Estimated by a model fitted to DFT

- rhombohedral BaTiO3(11-20) deposited on cubic RbGeI3(100): ML-r2SCAN+rVV10 work of separation per unit area 0.48 J/m^2